Surrogate-model predictions (not simulated directly):

When the NiSi2(110)/SnSe2 monolayer contact is calculated with ML-r2SCAN+rVV10, the rigid work of separation is 0.51 J/m2. When Hg2CaTe2S (space group Cmc21) is calculated with ML-DFT-r2SCAN, the bulk modulus B0 is 38.6 GPa. When amorphous tin-tellurium (57 at.% Sn and 43 at.% Te) is calculated with ML-r2SCAN with HSE06's shift (remark: a learned potential made the glass; this method failed a lab check), the estimated Tauc gap is 0.27 eV. When cubic NaCl(100) grown on oP10-CrB4(101) is calculated with ML-r2SCAN+rVV10 (remark: this method failed a lab check), the separation work is 0.33 J/m2.